Estimates from a network trained on simulations for possibly hypothetical materials (not simulated directly):

Q: What does ML-r2SCAN+rVV10 give for a (011)-oriented surface of Y2S3 (yttrium sulfide) [Immm]?
A: The ionization potential (IP) is 6.38 eV.

Q: What does ML-DFT-r2SCAN give for SiO2-MgO-Al2O3 glass (molar ratio 45.1:39.3:15.6) (remark: a learned potential made the glass)?
A: The formation energy is -2.98 eV per atom.

Q: What does ML-RPBE give for a (10-10)-oriented surface of Cr2AlN (chromium aluminum nitride) [P6_3/mmc]?
A: The RPBE-calculated adsorption energy E_ads for OH is -0.77 eV.

Task: estimate the ML-DFT-r2SCAN result for KRb2Na3CdTeP2 [Pnma].
Answer: hole effective mass mh* 1.66 mₑ

Task: estimate the ML-r2SCAN+rVV10 result for the (111) surface of YPtAuCd [F-43m].
Answer: surface energy σ 1.36 J m⁻²

Q: What does ML-DFT-r2SCAN give for Rb2Cd2PoO6 [I-4]?
A: The modulus of rigidity (G) is 18.8 GPa.

Q: What does ML-r2SCAN+rVV10 with HSE06 band edges give for a silver vacancy defect in AgSc2CeSeS4 [P-1] (remark: further charges may be stable)?
A: The trap level Et − Ev (0/1-) is 0.29 eV.

Task: estimate the ML-DFT-r2SCAN result for a dilute S solute in W [P63/mmc].
Answer: heat of solution with respect to the pure elemental solute 2.72 eV

Q: What does ML-r2SCAN+rVV10 give for CsSrF3 (cesium strontium fluoride) [Pnma]?
A: The estimated electronic band gap is 7.06 eV.

Task: estimate the ML-r2SCAN+rVV10 result for bilayer ScHBr2 (remark: this method failed a lab check).
Answer: reversible work of separation per unit interface area 0.198 J m⁻²

Q: What does ML-DFT-r2SCAN give for an amorphous SiO2/HfO2 gate stack with 10.9×10¹⁴ cations/cm² in its 50% Ag–50% Nb oxide dipole layer (remark: a learned potential made the glass; this method failed a lab check; the HfO2 is largely crystalline)?
A: The threshold-voltage change (ΔVTH) is -0.636 V.

Q: What does ML-DFT-r2SCAN give for a (11-20)-oriented surface of Y2S (yttrium sulfide) [P-62m]?
A: The surface energy σ is 0.97 J m⁻².

Q: What does ML-DFT-r2SCAN give for Ag3Na6As2PSe8S4 [I-42m] (remark: without LO-TO splitting)?
A: The highest phonon wavenumber at q = 0 (without LO–TO splitting) is 434 cm^-1.

Q: What does ML-r2SCAN with HSE06 band edges give for vanadium at the magnesium position in MgCu2SiSe2S2 [Fmm2] (remark: further charges may be stable)?
A: The trap level Et − Ev (0/1-) is 2.37 eV.

Task: estimate the ML-DFT-r2SCAN result for La3NiGaS7 (lanthanum nickel gallium sulfide) [P6_3] (at 300 K).
Answer: phonon thermal conductivity of the isotopically pure crystal 1.71 W/(m K)

Q: What does ML-r2SCAN with HSE06 band edges give for MgRh on Ge(111) (remark: this method failed a lab check)?
A: The n-type SBH is 0.65 eV.

Task: estimate the ML-r2SCAN+rVV10 result for Ra8Ba12Se5S15 [Pm-3m].
Answer: modulus of rigidity (G) 24.1 GPa

Q: What does ML-DFT-r2SCAN give for Hf4Zr7TiS24 (hafnium zirconium titanium sulfide) [P-1]?
A: The static k value is 39.2.

Task: estimate the ML-RPBE result for a (112)-oriented surface of W-Zr compound WZr3 [I4/mmm].
Answer: hydrogen adsorption energy calculated with the RPBE functional -0.99 eV

Task: estimate the ML-DFT-r2SCAN result for NbRh3 on diamond(111).
Answer: specific interface energy γi 3.75 J m⁻²

Task: estimate the ML-r2SCAN+rVV10 with HSE06 band edges result for a LuN(100) [Fm-3m]/Mg2Ge(111) [Fm-3m] stack.
Answer: valence band offset ΔEv (positive if lower in Mg2Ge) -1.00 eV

Task: estimate the ML-DFT-r2SCAN result for the Sc-Pd-Zn compound Sc4Pd3Zn2 [C2/m].
Answer: estimated electronic band gap 0.00 eV

Q: What does ML-DFT-r2SCAN give for Ba3AuO4 (barium gold oxide) [Pmma]?
A: The estimated electronic band gap is 1.23 eV.

Q: What does ML-DFT-r2SCAN give for the La-Th compound La2Th [P6/mmm]?
A: The average linear thermal expansion coefficient at 300 K is 11.6 ppm/K.

Q: What does ML-r2SCAN+rVV10 with HSE06 band edges give for monolayer phosphorene on TiS2 (remark: this method failed a lab check)?
A: The n-type SBH is 1.31 eV.

Task: estimate the ML-DFT-r2SCAN result for Ru2CoC2 [Immm].
Answer: electron-phonon resistivity at 300 K 19.7 uOhm cm

Q: What does ML-DFT-r2SCAN give for the Y-Ag-Zn compound Y3Ag3Zn2 [P-62m]?
A: The modulus of rigidity (G) is 22.7 GPa.

Task: estimate the ML model of an optimally tuned hybrid with spin-orbit coupling result for Bi2SeO10Te2 [C2/c].
Answer: estimated electronic band gap 5.25 eV

Task: estimate the ML-r2SCAN+rVV10 result for the Fe(110)–Ni2Si(100) interface (remark: this method failed a lab check).
Answer: interfacial cleavage energy 4.14 J m⁻²

Q: What does ML-r2SCAN with hybrid band edges give for the a-Zn0.7La0.3O0.7N0.3/4H-SiC interface (remark: a learned potential made the glass; this method failed a lab check)?
A: The electron tunneling barrier is -1.19 eV.

Task: estimate the ML-r2SCAN+rVV10 result for C30H28O4S4 [P-1].
Answer: isotopically pure average lattice thermal conductivity at 300 K (r2SCAN, BTE) 1.54 W/(m K)

Q: What does ML-r2SCAN+rVV10 give for BiGa3InLi3KSb15 [Pm]?
A: The B0 is 27.6 GPa.